Surrogate-model predictions

estimated r²SCAN+rVV10 gives LaH₂(110) on Pd(110) an ideal work of separation of 3.52 J/m^2.
estimated r²SCAN+rVV10 predicts that ZrRh₃(110) on HfB₂(0001) has an ideal work of separation of 6.1 J/m^2.
estimated r²SCAN+rVV10 gives Pnma CaSnO3(100) on P-4m2 CdZnTe2(100) [zincblende (110)] an ideal work of separation of 0.51 J/m^2.
estimated r²SCAN+rVV10 gives PtIn₂(110) on Fe(110) an ideal work of separation of 2.95 J/m^2.
estimated r²SCAN+rVV10 gives P4/mmm NbRu(111) on Fm-3m GdSb(100) an ideal work of separation of 2.98 J/m^2.
estimated r²SCAN+rVV10 predicts that Fm-3m Pt(111) on Fd-3m HfW2(100) has an ideal work of separation of 6.4 J/m^2.
estimated r²SCAN+rVV10 predicts that HfRu(110) on WSi₂(001) has an ideal work of separation of 4.36 J/m^2.
estimated r²SCAN+rVV10 gives Nb₃Sn(110) on CuAlS₂(110) (remark: this method failed a lab check: work of separation) an ideal work of separation of 2.78 J/m^2.
estimated r²SCAN+rVV10 gives La₂BiO₂(101) on YGe(010) an ideal work of separation of 1.63 J/m^2.
estimated r²SCAN+rVV10 gives NiTe₂(0001) on YOF(0001) (remark: this method failed a lab check: work of separation) an ideal work of separation of 0.34 J/m^2.
estimated r²SCAN+rVV10 predicts that BaAu₂O₄(110) on Te₂O₅(001) has an ideal work of separation of 1.13 J/m^2.
estimated r²SCAN+rVV10 gives Pnnm FeSe2(001) on Pmc21 ScAlN2(100) [wurtzite (11-20)] an ideal work of separation of 1.81 J/m^2.
estimated r²SCAN+rVV10 predicts that Ta-terminated 211 MAX-type Ta₂AlC(0001) covered by Cu(111) (remark: this method has passed no lab check, and failed one on pairs that react) has an ideal work of separation of 4.36 J/m^2.
estimated r²SCAN+rVV10 predicts that Os(101̄1) on AlPO₄(0001) (remark: this method failed a lab check: work of separation) has an ideal work of separation of 1.74 J/m^2.
estimated r²SCAN+rVV10 predicts that Y₃TaO₇(010) on TlF(100) has an ideal work of separation of 0.56 J/m^2.
estimated r²SCAN+rVV10 gives cubic C(111) on hexagonal ZnS(0001)B an ideal work of separation of 2.32 J/m^2.
estimated r²SCAN+rVV10 predicts that P6222 NbSi2(10-11) on F-43m NiMnSb(111) has an ideal work of separation of 3.19 J/m^2.
estimated r²SCAN+rVV10 gives P4/mmm FePt(001) on Pa-3 RuS2(100) (remark: this method failed a lab check: work of separation) an ideal work of separation of 2.68 J/m^2.
estimated r²SCAN+rVV10 predicts that zircon-type YVO₄(100) covered by Ce(111) (remark: this method failed a lab check: a work of adhesion's change between two substrates) has an ideal work of separation of 1.76 J/m^2.
estimated r²SCAN+rVV10 predicts that Fm-3m CaSe(100) on Pnma Sb2Se3(101) has an ideal work of separation of 0.35 J/m^2.
estimated r²SCAN+rVV10 gives YB₂(101̄1) on TaSe₃(102̄) an ideal work of separation of 1.64 J/m^2.
estimated r²SCAN+rVV10 gives bismite-type Bi₂O₃(010) covered by Pd(111) (remark: this method failed a lab check: a work of adhesion's change between two substrates) an ideal work of separation of 1.03 J/m^2.
estimated r²SCAN+rVV10 gives ThCl₄(101) on TaBO₄(110) an ideal work of separation of 0.4 J/m^2.
estimated r²SCAN+rVV10 gives WSi₂(001) on ScGe(111) an ideal work of separation of 2.44 J/m^2.